# Learned estimates of DFT results for real and hypothetical materials (not calculations)

Compound	Space group	Case	Method	Defect formation enthalpy ΔH_f [eV]
trigonal MgTiMoO6	P312	neutral oxygen monovacancy, O-rich	ML-r2SCAN	3.93